Estimated by a model fitted to DFT

Nb(110)/Si-terminated V3Si(111) (A15 structure) by estimated r²SCAN+rVV10 (remark: this method has passed no lab check, and failed one on pairs that react) → W_sep 4.4 J/m²
AlAs(110) [F-43m]/SrBi2Ta2O9(100) [Cmc21] interface by estimated r²SCAN+rVV10 → W_sep 1.4 J/m²
SrPd2(110) [Fd-3m]/Pd7Se2(001) [P21/c] interface by estimated r²SCAN+rVV10 → W_sep 2.6 J/m²
I41/a SrZnF4(001) on F-43m SiGe(110) by estimated r²SCAN+rVV10 → W_sep 0.6 J/m²
LaNi2(100) [Fd-3m]/Nb3B4(001) [Immm] interface by estimated r²SCAN+rVV10 → W_sep 3.5 J/m²
I41md TaP(001) on Pm-3m K3AuO(110) by estimated r²SCAN+rVV10 (remark: this method failed a lab check: work of separation) → W_sep 1.7 J/m²
ScTe(10-13) [P63/mmc]/CuAl(001) [C2/m] interface by estimated r²SCAN+rVV10 → W_sep 2.2 J/m²
TaIr3(111) [Pm-3m]/SrPd2(111) [Fd-3m] interface by estimated r²SCAN+rVV10 → W_sep 3 J/m²
Hf(0001) [P63/mmc]/CsBr(110) [Pm-3m] interface by estimated r²SCAN+rVV10 (remark: this method failed a lab check: work of separation) → W_sep 0.6 J/m²
Zr(10-10) [P63/mmc]/Ni3P(110) [I-4] interface by estimated r²SCAN+rVV10 → W_sep 3.9 J/m²
LiGa(111) [Fd-3m]/FeRh(111) [Pm-3m] interface by estimated r²SCAN+rVV10 → W_sep 2.6 J/m²
Cr(100) [Im-3m]/Ni3P(100) [I-4] interface by estimated r²SCAN+rVV10 → W_sep 3.9 J/m²
Mg(0001)/CaO(110) (rock salt structure) by estimated r²SCAN+rVV10 (remark: this method failed a lab check: a work of adhesion's change between two substrates) → W_sep 1.3 J/m²
Cd(0001) [P63/mmc]/GaAs(111)B [F-43m] interface by estimated r²SCAN+rVV10 (remark: this method failed a lab check: work of separation) → W_sep 1.1 J/m²
MoC(10-10) [P-6m2]/HoS(100) [Fm-3m] interface by estimated r²SCAN+rVV10 → W_sep 2.2 J/m²
Pm-3m CoAl(110) on R-3m RbHoSe2(10-11) by estimated r²SCAN+rVV10 (remark: this method failed a lab check: work of separation) → W_sep 0.8 J/m²
MnBi(10-10) [P63/mmc]/WSi2(001) [I4/mmm] interface by estimated r²SCAN+rVV10 → W_sep 1.5 J/m²
Ru(10-10) [P63/mmc]/Th3N4(0001) [R-3m] interface by estimated r²SCAN+rVV10 (remark: this method failed a lab check: work of separation) → W_sep 2.6 J/m²
P42/mnm RuO2(110) on Fd-3m MgRh2O4(100) by estimated r²SCAN+rVV10 (remark: this method failed a lab check: work of separation) → W_sep 3.2 J/m²
I4/m Ti4O5(001) on F-43m BAs(110) by estimated r²SCAN+rVV10 (remark: this method failed a lab check: work of separation) → W_sep 1.8 J/m²
Be(0001) on MgB-ended MgB2(10−14) (aluminium diboride structure) by estimated r²SCAN+rVV10 (remark: this method has passed no lab check, and failed one on pairs that react) → W_sep 2.4 J/m²
Ca(111)/ZrO2-terminated BaZrO3(001) (cubic perovskite structure) by estimated r²SCAN+rVV10 (remark: this method failed a lab check: a work of adhesion's change between two substrates) → W_sep 1.2 J/m²
Rb2CaH4(001) [I4/mmm]/Bi2Te3(0001) [R-3m] interface by estimated r²SCAN+rVV10 → W_sep 0.2 J/m²
GdSb(100) [Fm-3m]/ScNiBi(100) [F-43m] interface by estimated r²SCAN+rVV10 (remark: this method failed a lab check: work of separation) → W_sep 1.9 J/m²